Learned estimates of DFT results for materials that may not exist.

Crystal  Space group  Functional  Sunlight absorbed by an opaque piece [%]
Sr2ZnAl2 intermetallic  Immm, No. 71  ML-r²SCAN  42.5
Zr2Sn2Al intermetallic  P4/mbm, No. 127  ML-r²SCAN  45.1
LaNdIn4Au2  R-3m  ML-r²SCAN  37.2
V2In5 intermetallic  P4/mbm, No. 127  ML-r²SCAN  42.9
TaVPt intermetallic  Imma, No. 74  ML-r²SCAN  38.9
calcium copper zinc germanide Ca2Cu3ZnGe4  P-4m2, No. 115  ML-r²SCAN  38.1
strontium iron silver germanide Sr12FeAg7Ge28  P2/m, No. 10  ML-r²SCAN  45.5
CrRh7  Fm-3m  ML-r²SCAN  18.7
Ba2Mg16Zn intermetallic  R3m, No. 160  ML-r²SCAN  22.2
magnesium yttrium sulfide MgYS2  R-3m, No. 166  ML-r²SCAN  53.7
Hg5Ga intermetallic  Amm2, No. 38  ML-r²SCAN  25.8
Ba3RuAl2 intermetallic  P4/mmm, No. 123  ML-r²SCAN  47.5
SrThMg2Zn2Ag5  Immm, No. 71  ML-r²SCAN  27.5
thulium nickel boride Tm2Ni21B6  Fm-3m, No. 225  ML-r²SCAN  39.6
Cr2CoTa intermetallic  P4/mmm, No. 123  ML-r²SCAN  42.0
Cr5N6  Ccce  ML-r²SCAN  53.4
yttrium gold aluminum silicide YAu4Al8Si  I4/mmm, No. 139  ML-r²SCAN  42.5
Mg3RhGa2In3 intermetallic  P-62m, No. 189  ML-r²SCAN  29.3
Nb4Rh5  I4/mmm  ML-r²SCAN  35.4
Zr6Sc3AlRh2 intermetallic  R3m, No. 160  ML-r²SCAN  39.6
Cs4GaPd6Ru intermetallic  P-4m2, No. 115  ML-r²SCAN  55.3
SrAg2Ga  Pnma  ML-r²SCAN  38.9
lanthanum rhodium niobium oxide LaRhNbO  P4/nmm, No. 129  ML-r²SCAN  48.3
NiPtAg  Pca21  ML-r²SCAN  31.5